Ti5SrO11 [P21/c] was studied in ML-DFT-r2SCAN, where its ε_s equals 47.3.
CdMg3S4 [Pm] was studied in ML-DFT-r2SCAN, where its ε_s equals 7.0.
Ag3Cu3CrF12 [P-1] was studied in ML-r2SCAN+U and HSE06, where its ε_s equals 7.7.
Within ML-r2SCAN and r2SCAN+rVV10, Cu12Ga3Rb8KP8 [R-3m] is found to have an ε_s of 9.7.
Within ML-r2SCAN and r2SCAN+rVV10, K3NbTe3Se [R3m] is found to have an ε_s of 7.6.
Within ML-r2SCAN+U, with HSE06's ε∞, K4ReO5 [I4] is found to have an ε_s of 9.0.
Within ML-DFT-r2SCAN, Sn5TeS4 [Cc] is found to have an ε_s of 37.3.
Sc2AcTmO6 [Pmc21] was studied in ML-DFT-r2SCAN, where its ε_s equals 28.6.